Estimates, from a fitted model

Columns: ML-estimated lattice thermal conductivity [W/(m K)]; ML-estimated mean atomic volume [Å³]; ML-estimated melting point [K]; ML-estimated bulk modulus [GPa]
As1.4BaMn2P0.6 | 2.99 22.6 1700 48.7
In0.88Fe0.12Sb (indium iron antimonide) | 2.03 29.2 740 48.8
CaAgN (calcium silver nitride) | 4.17 16.67 1400 86
Hf2Fe3Co4 (P-62m) | 12.7 13.32 1700 174
ScSnAs | 4.98 21.4 1400 75
Al0.2CuIn0.8S2 (aluminum copper indium sulfide) | 4.76 20.6 1300 73
Bi-Au compound Bi2Au | 1.46 26.7 680 72
Sr0.94Fe4P0.08Sb12 | 1.70 22.7 1100 89